A fitted model's guesses for known or invented materials (not calculations):

ML-r²SCAN+U+rVV10 predicts that V₂LaFe₃O₆ (C2/m, monoclinic) has a predicted E_gap of 0.8 eV.
an ML model of a dielectric-dependent hybrid+SOC predicts that the junction between K₀.₅Ag₀.₅NbO₃ and SrHf₀.₂₅Ti₀.₇₅O₃ (substrate: SrTiO₃(001)) (remark: this method failed a lab check) has a conduction-band offset (second layer minus the first layer) of 0.6 eV.
ML-r²SCAN with HSE06 band edges predicts that the TiB/ZnO(0001) interface (remark: this method failed a lab check) has a Schottky barrier height for electrons of -0.6 eV.
ML-r²SCAN with HSE06 band edges predicts that the VNi₂Ga/BP(001) interface (remark: this method failed a lab check) has a Schottky barrier height for electrons of 1.2 eV.